Task: estimate the ML model of a dielectric-dependent hybrid+SOC result for the interface of LaAl$_{0.25}$Y$_{0.75}$O$_3$ with Ba$_{0.5}$Sr$_{0.5}$Zr$_{0.25}$Hf$_{0.75}$O$_3$, pseudomorphic on KNbO$_3$(001) (remark: this method failed a lab check).
Answer: valence band step from Ba$_{0.5}$Sr$_{0.5}$Zr$_{0.25}$Hf$_{0.75}$O$_3$ to LaAl$_{0.25}$Y$_{0.75}$O$_3$ 0.5 eV

Q: What does an ML model of a dielectric-dependent hybrid+SOC give for the interface of SrHfO$_3$ with BaZr$_{0.75}$Ti$_{0.25}$O$_3$, pseudomorphic on PbSnO$_3$(001) (remark: this method failed a lab check)?
A: The valence band step from BaZr$_{0.75}$Ti$_{0.25}$O$_3$ to SrHfO$_3$ is -0.3 eV.

Task: estimate the ML model of a dielectric-dependent hybrid+SOC result for Ba0.5Sr0.5HfO3/SrZrO3 on CaZr0.5Ge0.5O3(001) (remark: this method failed a lab check).
Answer: valence band step from SrZrO$_3$ to Ba$_{0.5}$Sr$_{0.5}$HfO$_3$ 0.1 eV

Q: What does an ML model of a dielectric-dependent hybrid+SOC give for the interface of La$_{0.5}$Y$_{0.5}$Sc$_{0.75}$Lu$_{0.25}$O$_3$ with LaScO$_3$, pseudomorphic on BaSnO$_3$(001) (remark: this method failed a lab check)?
A: The valence band step from LaScO$_3$ to La$_{0.5}$Y$_{0.5}$Sc$_{0.75}$Lu$_{0.25}$O$_3$ is 0.2 eV.

Task: estimate the ML model of a dielectric-dependent hybrid+SOC result for the interface of AgTaO$_3$ with PbTi$_{0.75}$Ge$_{0.25}$O$_3$, pseudomorphic on CaZr$_{0.5}$Ge$_{0.5}$O$_3$(001) (remark: this method failed a lab check).
Answer: valence band step from PbTi$_{0.75}$Ge$_{0.25}$O$_3$ to AgTaO$_3$ -0.5 eV

Q: What does an ML model of a dielectric-dependent hybrid+SOC give for SrZr0.75Hf0.25O3/KTaO3 on CaTiO3(001) (remark: this method failed a lab check)?
A: The valence band step from KTaO$_3$ to SrZr$_{0.75}$Hf$_{0.25}$O$_3$ is 0.0 eV.

Task: estimate the ML model of a dielectric-dependent hybrid+SOC result for the interface of KTaO$_3$ with LaAl$_{0.25}$Sc$_{0.75}$O$_3$, pseudomorphic on LaGaO$_3$(001) (remark: this method failed a lab check).
Answer: valence band step from LaAl$_{0.25}$Sc$_{0.75}$O$_3$ to KTaO$_3$ -0.3 eV

Task: estimate the ML model of a dielectric-dependent hybrid+SOC result for the interface of LaGaO$_3$ with LaSc$_{0.75}$Y$_{0.25}$O$_3$, pseudomorphic on LaScO$_3$(001) (remark: this method failed a lab check).
Answer: valence band step from LaSc$_{0.75}$Y$_{0.25}$O$_3$ to LaGaO$_3$ 0.1 eV

Q: What does an ML model of a dielectric-dependent hybrid+SOC give for the interface of PbTiO$_3$ with Ba$_{0.5}$Sr$_{0.5}$Sn$_{0.25}$Ti$_{0.75}$O$_3$, pseudomorphic on YAlO$_3$(001) (remark: this method failed a lab check)?
A: The valence band step from Ba$_{0.5}$Sr$_{0.5}$Sn$_{0.25}$Ti$_{0.75}$O$_3$ to PbTiO$_3$ is 1.3 eV.

Task: estimate the ML model of a dielectric-dependent hybrid+SOC result for the interface of β-Al$_{0.25}$In$_{0.5}$Ga$_{1.25}$O$_3$ with β-Al$_{1.25}$Ga$_{0.75}$O$_3$, pseudomorphic on β-Al$_{0.5}$Ga$_{1.5}$O$_3$($\bar{2}$01) (remark: this method failed a lab check).
Answer: valence band step from β-Al$_{1.25}$Ga$_{0.75}$O$_3$ to β-Al$_{0.25}$In$_{0.5}$Ga$_{1.25}$O$_3$ 0.7 eV

Task: estimate the ML model of a dielectric-dependent hybrid+SOC result for Sr0.5Pb0.5SnO3/YGa0.25Lu0.75O3 on PrScO3(001) (remark: this method failed a lab check).
Answer: valence band step from YGa$_{0.25}$Lu$_{0.75}$O$_3$ to Sr$_{0.5}$Pb$_{0.5}$SnO$_3$ 0.0 eV

Q: What does an ML model of a dielectric-dependent hybrid+SOC give for the interface of K$_{0.5}$Na$_{0.5}$TaO$_3$ with SrTiO$_3$, pseudomorphic on PbSnO$_3$(001) (remark: this method failed a lab check)?
A: The valence band step from SrTiO$_3$ to K$_{0.5}$Na$_{0.5}$TaO$_3$ is -0.3 eV.